According to ML-r²SCAN, trigonal Ba2Li2TlGaF12 (P312, no. 149) has a C11 of 86 GPa.